Estimated by a model fitted to DFT

With surrogate HSE06, we obtain for calcium on the hafnium site beside carbon on the oxygen site in HfZrO4 (Pc) (an ordered alloy) an energy lowering upon pairing, C_O(+1) + Ca_Hf(-2) → C_O–Ca_Hf(-1) of 0.74 eV. With ML-estimated HSE06, we obtain for the Ga_Si-Li_i complex in 4H-SiC a binding energy (positive if they attract) (between neutral defects) of 3.69 eV. Calculations on a vacancy on the N sublattice as a nearest neighbour of a single Ga interstitial in wurtzite GaN with ML-HSE06 yield a fixed-charge binding energy (q = 0) of 3.38 eV. With ML-estimated HSE06, we obtain for Al on Mo's site next to interstitial Na in bulk 2H-MoS2 a complex binding energy with E_F at the valence band's top of 0.41 eV. With estimated HSE06, we obtain for an Ag_C substitution next to Ge at a C site in C (Fd-3m) a pair binding energy at total charge -3 of -1.25 eV. Calculations on a complex of beryllium on the indium site and iron on the indium site in bixbyite In2O3 (Ia-3) with estimated HSE06 yield a Fermi-level-dependent binding energy at the host's own trapped hole's level of 0.22 eV. Calculations on the nearest-neighbour configuration of C at a site normally held by O and a single Sn atom replacing Al in α-Al2O3 with ML-predicted HSE06 yield a stabilization energy of the pair in C_O(+3) + Sn_Al(+1) → C_O–Sn_Al(+4) of -0.86 eV. Calculations on a nearest-neighbor pair of Fe replacing a Si atom and Bi substituting for Si in diamond cubic Si (Fd-3m) with ML-estimated HSE06 yield a binding energy for all-neutral constituents of 0.39 eV. With ML-predicted HSE06, we obtain for the N_O-O_Zr pair in monoclinic ZrO2 a binding energy for N_O(+4) + O_Zr(+1) → N_O–O_Zr(+5) of 2.16 eV. Calculations on the As-on-Ga substitution in the first coordination shell of a single Ga vacancy in beta-Ga2O3 (C2/m) with ML-estimated HSE06 yield a fixed-charge binding energy (q = -1) of 2.74 eV. Calculations on phosphorus in place of one indium atom beside an iron atom occupying an indium site in ZB InP with ML-predicted HSE06 yield a complex binding energy for total charge +2 of 0.08 eV. With surrogate HSE06, we obtain for C in place of one As atom next to Ta substituting for Ga in zinc-blende GaAs (F-43m) a E_B (neutral) of 1.36 eV. With ML-estimated HSE06, we obtain for O on the Hf sublattice paired with the Nb-on-Hf substitution at nearest-neighbour distance in polar orthorhombic HfO2 a binding energy, neutral complex from neutral partners of 1.29 eV. Calculations on interstitial Na adjacent to Al on the Zn sublattice in wurtzite ZnO (P63mc) with ML-estimated HSE06 yield a binding energy (positive if they attract) (between neutral defects) of -0.55 eV. With surrogate HSE06, we obtain for a complex of N replacing an O atom and a Cr_i interstitial in hexagonal La2O3 (P-3m1) a fixed-charge binding energy (q = +3) of 1.07 eV. With ML-estimated HSE06, we obtain for an extra Mn atom between lattice sites with a single P atom replacing Si as its nearest neighbour in hafnon, HfSiO4 an energy released by the reaction P_Si(+1) + Mn_i(+1) → P_Si–Mn_i(+2) of -0.13 eV. With ML-estimated HSE06, we obtain for the Nb_Si substitutional defect with one C atom in place of a host N atom as its nearest neighbour in β-Si3N4 a binding energy (positive if they attract) (between neutral defects) of 2.36 eV. Calculations on the Be_Ca-Li_Ca complex in CaF2 (Fm-3m) with ML-HSE06 yield a stabilization energy of the pair in Be_Ca(-2) + Li_Ca(-1) → Be_Ca–Li_Ca(-3) of -0.4 eV.